This document contains no calculations or measurements, only machine-learned estimates of what each named method would give. Some random noise has been added.

The ML-r2SCAN value of the segregation energy per atom (most stable interface position minus a position inside the semiconductor) for P at a site normally held by Si at the Zr3In/Si(001) interface (remark: an idealized interface) is -1.4 eV.
If you need the segregation energy (best interface site versus semiconductor bulk, negative values favour pile-up) for S occupying one Si site at the interface of Pt2Ge on Si(111) (remark: an idealized interface), ML-r2SCAN gives -2.02 eV.
Estimated segregation energy per atom (most stable interface position minus a position inside the semiconductor) for the Ag interstitial at the Si(111) face beneath a layer of Ti2In5 (remark: an idealized interface) (ML-r2SCAN): -1.9 eV.
The ML-r2SCAN number for the segregation energy (negative when the best interface site is more stable than a site inside the semiconductor) of an extra Al atom between lattice sites at the interface of Si(001) with an overlayer of NbGe2 (remark: an idealized interface) is -2.2 eV.
For reference, the ML-r2SCAN segregation energy per atom (most stable interface position minus a position inside the semiconductor) for the S_i defect in the interfacial region of amorphous Si0.6Ca0.4O1.16N0.29/SiGe(001) (remark: an idealized interface; a learned potential made the glass) is -0.5 eV.
Entry for C at a site normally held by Si sitting between the Mo3Si film and the Si(110) surface (remark: an idealized interface): ML-r2SCAN segregation energy (negative when the best interface site is more stable than a site inside the semiconductor) = -0.4 eV.
The ML-r2SCAN functional places the dopant segregation energy (best interface site relative to the semiconductor interior, negative if the interface is preferred) for interstitial H at the interface of Ge(111) with an overlayer of Na (bcc) (remark: an idealized interface) at -1.5 eV.
ML-r2SCAN | one Cu atom in an interstitial position at the buried interface of La2Ni3 (relaxed from COD 1540869)-covered Si(110) (remark: an idealized interface) | interfacial dopant segregation energy | about -1.8 eV
Method: ML-r2SCAN; property: bulk-to-interface segregation energy; structure: Sb occupying one Si site at the interface of SiGe(110) with an overlayer of Ni (remark: an idealized interface); value: about -1.2 eV.
We report the ML-r2SCAN dopant segregation energy (best interface site relative to the semiconductor interior, negative if the interface is preferred) for one B atom in an interstitial position at an interface site in the Zr2Cu/Si(111) stack (remark: an idealized interface) as -4.0 eV.
We report the ML-r2SCAN segregation energy (negative when the best interface site is more stable than a site inside the semiconductor) for the C_i defect placed at the Nb3Ge-on-Si(111) interface (remark: an idealized interface) as -3.48 eV.
Entry for the Ni_i defect in the interfacial region of amorphous La2O3/Ge(001) (remark: an idealized interface; a learned potential made the glass): ML-r2SCAN solute segregation energy (energy with the dopant at its preferred interface site less that with it in the semiconductor) = -0.88 eV.
The ML-r2SCAN functional places the dopant segregation energy (best interface site relative to the semiconductor interior, negative if the interface is preferred) for an extra Co atom between lattice sites at the W/SiGe(001) interface (remark: an idealized interface) at -2.0 eV.
We report the ML-r2SCAN energy of segregation (dopant at the optimal interface site minus dopant in the semiconductor) for an interstitial Ag atom at the interface of CoAl on Si(001) (remark: an idealized interface) as about -1.74 eV.
For the interface segregation energy of the Sb_Ge substitutional defect at the interface of ZrSi2 on Ge(110) (remark: an idealized interface), ML-r2SCAN yields -1.25 eV.
